Surrogate-model predictions

cubic platinum(100) on orthorhombic LaRh(010) by estimated r²SCAN+rVV10 → work of separation 3.79 J/m²